Output of a DFT surrogate for known or invented materials (not calculations):

ML-hybrid DFT (HSE06) gives the hydrogen interstitial in Ti2Ni2GaSb (I-42d) (remark: further charges may be stable) a donor level (+/0) above E_v of 0.7 eV. ML-r2SCAN+rVV10 gives hexagonal MoN(11-20) deposited on olivine-type Ca2GeO4(010) (remark: this method failed a lab check) a work of separation W_sep of 1.6 J m-2. ML-r2SCAN and r2SCAN+rVV10 gives Rb2Hg3Se4 (Ibam) a static dielectric constant ε_0 of 18. ML-hybrid DFT (HSE06) predicts that NdCuAsO (P1) has an E_form of -1.7 eV/atom. ML-r2SCAN+rVV10 predicts that orthorhombic Nb5B6(010) deposited on rhombohedral YOF(0001), lattice match 2 (remark: this method failed a lab check) has a work of separation W_sep of 0.8 J m-2. ML-DFT (r2SCAN) gives IrPt2Al4 (R-3m) a K_0 of 187 GPa. ML-r2SCAN+rVV10 predicts that I4/mmm Ca2ZnN2(110) on Pm-3m KMnF3(100) (remark: this method failed a lab check) has a work of separation W_sep of 1.4 J m-2. ML-r2SCAN+U+rVV10 predicts that MgSe2O7 (P21) has a K_0 of 34 GPa. ML-DFT (r2SCAN) predicts that the interface between C49-TiSi2 and Ga2AsSb(110) has an interfacial energy per unit area (γ_int) of 1.0 J m-2. ML-r2SCAN+rVV10 predicts that the (111) surface of Pt (Fm-3m) has a specific surface energy of 2.0 J m-2. ML-DFT (r2SCAN) gives the (11-20) surface of Mn2TiS4 (R-3) (from the bulk band edges) an IP of 6.0 eV. ML-DFT (r2SCAN) predicts that Ca2ZrSnO6 (R3) has a K_0 of 150 GPa. ML-r2SCAN+rVV10 gives the (0001) surface of RbGe2S (P-3m1) an IP of 1.8 eV. ML-r2SCAN+rVV10 gives the (40-1) surface of CsAuPSe2S (C2/m) (from the bulk band edges) an IP of 5.0 eV. ML-r2SCAN+rVV10 gives CrH3KCl2O (C2) a hole effective mass of 18 m_0. ML-r2SCAN+rVV10 gives cubic YPd3(100) deposited on cubic ZnGa2O4(110), lattice match 2 (remark: this method failed a lab check) a work of separation W_sep of 2.3 J m-2.